Estimates from a network trained on simulations for known or invented materials (not first-principles results).

ML-r2SCAN meta-GGA run on La3Au2(211) (No. 139) finished: tensile surface stress averaged over directions = 0.81 N/m
ML-r2SCAN meta-GGA run on FeCoSn(10-1) (No. 11) finished: tensile surface stress averaged over directions = 1.75 N/m
ML-r2SCAN meta-GGA run on GaTa3O9(001) (No. 11) finished: tensile surface stress averaged over directions = -0.81 N/m
ML-r2SCAN+rVV10 run on SrS3(100) (No. 113) finished: tensile surface stress averaged over directions = 0.48 N/m
ML-r2SCAN meta-GGA run on Rb2NbO4(103) (No. 139) finished: tensile surface stress averaged over directions = -0.05 N/m
ML-r2SCAN+rVV10 run on BaSrSiSe4(110) (No. 40) finished: tensile surface stress averaged over directions = 0.35 N/m
ML-r2SCAN meta-GGA run on Sr3Zn4Ge4 (Immm), (010) surface finished: tensile surface stress averaged over directions = 0.53 N/m
ML-r2SCAN meta-GGA run on Ba2In2SiO7 (P21), (001) surface finished: tensile surface stress averaged over directions = -0.04 N/m
ML-r2SCAN meta-GGA run on Sr2MgGe2OS6(101) (No. 113) finished: tensile surface stress averaged over directions = 0.08 N/m
ML-r2SCAN meta-GGA run on AlBO3(110) (No. 33) finished: tensile surface stress averaged over directions = 0.64 N/m
ML-r2SCAN meta-GGA run on Ba6RhP(10-11) (No. 148) finished: tensile surface stress averaged over directions = 0.13 N/m
ML-r2SCAN meta-GGA run on Ca5Ru2Sn(001) (No. 140) finished: tensile surface stress averaged over directions = 0.23 N/m